1. amorphous Si0.8Al0.2O1.9 on SiGe3: ML-r2SCAN with hybrid band edges (remark: a learned potential made the glass; this method failed a lab check) barrier height for electrons going from the semiconductor to the insulator 3.87 eV
2. interface of β-Al1.25Ga0.75O3 with β-Al0.5Ga1.5O3, strained to β-Al0.25Ga1.75O3 (−201): an ML model of a dielectric-dependent hybrid + spin-orbit coupling (remark: this method failed a lab check) barrier height for electrons going from the first layer to the second layer -0.71 eV
3. MgAl3PTe4 (space group P1, triclinic): ML-DFT-r2SCAN K0 37.5 GPa
4. Be6ZnCdO8 (space group P-1, triclinic): ML-DFT-r2SCAN high-frequency dielectric constant ε∞ 3.36